Machine-learning estimates, not calculations

We ran ML-estimated r²SCAN+rVV10 on TcP3(100) covered by ScAlO3(110) and found that its ideal work of separation (W_sep) is 1.21 J m⁻².
When Ni3Sn4(100) covered by ZrSi2(010) is calculated with ML-estimated r²SCAN+rVV10, the ideal work of separation (W_sep) is 3.1 J m⁻².
When P4/mbm V3B2(110) on P63/mcm Sc5Ge3(10-10) is calculated with ML-estimated r²SCAN+rVV10, the ideal work of separation (W_sep) is 4.42 J m⁻².
We ran ML-estimated r²SCAN+rVV10 on Be(10-11) covered by CaTi2O4(001) and found that its ideal work of separation (W_sep) is 1.8 J m⁻².
When CrB4(001) covered by MgAg(110) is calculated with ML-estimated r²SCAN+rVV10, the ideal work of separation (W_sep) is 2.64 J m⁻².
When CoSn(0001) covered by TbTe(100) is calculated with ML-estimated r²SCAN+rVV10, the ideal work of separation (W_sep) is 1.87 J m⁻².
When Fm-3m Pd(100) on Fd-3m HfW2(111) is calculated with ML-estimated r²SCAN+rVV10, the ideal work of separation (W_sep) is 5.72 J m⁻².
We ran ML-estimated r²SCAN+rVV10 on FePt(001) covered by LaPt2(100) and found that its ideal work of separation (W_sep) is 3.76 J m⁻².
We ran ML-estimated r²SCAN+rVV10 on P6/mmm TiB2(0001) on Immm Ti3B4(001) and found that its ideal work of separation (W_sep) is 4.65 J m⁻².
We ran ML-estimated r²SCAN+rVV10 on Ba2BiSbO6(0001) covered by SnF3(111) and found that its ideal work of separation (W_sep) is 1.3 J m⁻².
We ran ML-estimated r²SCAN+rVV10 on I41md NbP(001) on Im-3m V(100) and found that its ideal work of separation (W_sep) is 4.64 J m⁻².
When Ag2SO4(011) covered by Ti2AlC(0001) is calculated with ML-estimated r²SCAN+rVV10 (remark: this method failed a lab check: work of separation), the ideal work of separation (W_sep) is 3.05 J m⁻².
When InGaP2(100) [zincblende (110)] covered by Ca2PI(10-14) is calculated with ML-estimated r²SCAN+rVV10, the ideal work of separation (W_sep) is 0.6 J m⁻².
When KLaS2(10-14) covered by MgO(100) is calculated with ML-estimated r²SCAN+rVV10, the ideal work of separation (W_sep) is 0.4 J m⁻².
We ran ML-estimated r²SCAN+rVV10 on the LaAlO3(11−20) (rhombohedral perovskite type)/Ga(010) interface (remark: this method failed a lab check: a work of adhesion's change between two substrates) and found that its separation work is 1.02 J m⁻².
We ran ML-estimated r²SCAN+rVV10 on Bi2GeTe4(0001) covered by Cs2SnCl6(111) and found that its ideal work of separation (W_sep) is 0.21 J m⁻².
When Ag2F(10-10) covered by Sc3InN(110) is calculated with ML-estimated r²SCAN+rVV10, the ideal work of separation (W_sep) is 3.52 J m⁻².
We ran ML-estimated r²SCAN+rVV10 on LiNbO2(0001) covered by Li(110) (remark: this method failed a lab check: work of separation) and found that its ideal work of separation (W_sep) is 1.01 J m⁻².
When Sc2C(0001) covered by FeNi3(110) is calculated with ML-estimated r²SCAN+rVV10, the ideal work of separation (W_sep) is 3.48 J m⁻².
When HfSiO4(101) covered by Dy(0001) is calculated with ML-estimated r²SCAN+rVV10 (remark: this method failed a lab check: work of separation), the ideal work of separation (W_sep) is 2.12 J m⁻².
We ran ML-estimated r²SCAN+rVV10 on Cu3VS4(100) covered by SnO(001) and found that its ideal work of separation (W_sep) is 0.73 J m⁻².
We ran ML-estimated r²SCAN+rVV10 on LuRh2(111) covered by PrCd(100) and found that its ideal work of separation (W_sep) is 3.69 J m⁻².
When monoclinic HfZrO4(102) [ferroelectric hafnia (210)] covered by Au(111) is calculated with ML-estimated r²SCAN+rVV10 (remark: this method failed a lab check: work of separation), the ideal work of separation (W_sep) is 0.86 J m⁻².
We ran ML-estimated r²SCAN+rVV10 on the ZnWO4(010) (wolframite type)/La(001) interface (remark: this method failed a lab check: a work of adhesion's change between two substrates) and found that its separation work is 1.9 J m⁻².